These calculated values have been blurred a little, so none is exact

A nearest-neighbor Mg_{Hf}–S_{O} pair in monoclinic hafnium(IV) oxide was studied in approximate DFT-HSE06, where its transition level above valence band (0/-2) equals 2.66 eV.
A nearest-neighbor C_{O}–Zr_{Si} pair in alpha-quartz silicon(IV) oxide (P3221, No. 154) was studied in approximate DFT-HSE06 (remark: C_O–Zr_Si(-1) has rearranged away from the named sites), where its transition level above valence band (0/-1) equals 4.2 eV.